Surrogate-model predictions

formula; method; remark; work of separation [J/m²]
Fm-3m LaBi(100) on Fm-3m Ca(111); ML-r²SCAN+rVV10; -; 1.18
LaCuO3 (01-12)/TbTe (100); ML-r²SCAN+rVV10; -; 4.11
P63/mmc V2GaC(0001) on I4/mmm Y2BiO2(001); ML-r²SCAN+rVV10; -; 2.99
P-43m Cu3VS4(110) on F-43m ScPdSb(110); ML-r²SCAN+rVV10; -; 1.24
LaRu2 (111)/MgSe (100); ML-r²SCAN+rVV10; this method failed a lab check: work of separation; 1.25
Ce (001)/Sr-ended SrSnO3 (010); ML-r²SCAN+rVV10; this method failed a lab check: a work of adhesion's change between two substrates; 1.53
hexagonal ZnS (0001)A [4H polytype]/WSe2 (0001); ML-r²SCAN+rVV10; -; 0.22
KZnF3 (110)/tetragonal PbTiO3 (100); ML-r²SCAN+rVV10; -; 1.16
Tm (0001)/TaB (010); ML-r²SCAN+rVV10; -; 4.09
TiSi2 (021) [Cmcm]/bcc W (110); ML-r²SCAN+rVV10; -; 4.3
Fe4N (100)/NbO (100); ML-r²SCAN+rVV10; -; 4.28
V (110)/InGaSb2 (100) [zincblende (110)]; ML-r²SCAN+rVV10; this method failed a lab check: work of separation; 2.41